Machine-learning estimates, not calculations

Formula  Symmetry  Case  Functional  Remark  Result
rhombohedral lanthanum aluminum oxide  -  lutetium–hydrogen complex (Lu(Al)–H(i))  ML-hybrid DFT (HSE06)  -  binding energy (positive if they attract) (between neutral defects) 0.2 eV
c-boron nitride  -  fluorine–hydrogen complex (F(i)–H(i))  ML-estimated hybrid DFT (HSE06)  -  binding energy (positive if they attract) (between neutral defects) 4.95 eV
C-type yttrium(III) oxide  -  lanthanum–magnesium complex (La(Y)–Mg(Y))  ML-hybrid DFT (HSE06)  -  binding energy (positive if they attract) (between neutral defects) 0.23 eV
3C-carborundum  #216  boron–platinum complex (B(Si)–Pt(C))  estimated hybrid DFT (HSE06)  -  binding energy (positive if they attract) (Fermi level at the conduction band's bottom) 1.29 eV
o-hafnium dioxide  #29  nitrogen–nitrogen complex (N(O)–N(O))  ML-estimated hybrid DFT (HSE06)  -  binding energy (positive if they attract) (N_O(+1) + N_O(+1) → N_O–N_O(+2)) 3.03 eV
2H-MoS2  P63/mmc  K on Mo's site next to Nb on Mo's site  estimated hybrid DFT (HSE06)  -  binding energy (positive if they attract) (Fermi level at the valence band's top) 0.68 eV
rutile SnO2  P42/mnm  Mg on Sn's site next to Nb on Sn's site  ML-predicted hybrid DFT (HSE06)  shallow levels aren't counted  transition level below conduction band (+1/0) 2.33 eV
B4 zinc(II) oxide  -  nitrogen–nitrogen complex (N(O)–N(i))  surrogate hybrid DFT (HSE06)  -  binding energy (positive if they attract) (Fermi level at mid-gap) 1.61 eV
bixbyite indium sesquioxide  -  lithium–sulfur complex (Li(In)–S(O))  ML-estimated hybrid DFT (HSE06)  shallow levels aren't counted  transition level above valence band (+4/+2) 1.4 eV
Sc2O3 (scandium(III) oxide)  #206  migration of the molybdenum interstitial, bixbyite, q = +4  ML-estimated hybrid DFT (HSE06)  -  migration barrier 2.13 eV
wurtzite gallium(III) nitride  -  lithium–silicon complex (Li(Ga)–Si(N))  ML-hybrid DFT (HSE06)  -  binding energy (positive if they attract) (Fermi level at mid-gap) 1.88 eV
theta-aluminium oxide  #12  silver–hydrogen complex (Ag(Al)–H(i))  ML-predicted hybrid DFT (HSE06)  shallow levels aren't counted  transition level above valence band (-1/-3) 5.6 eV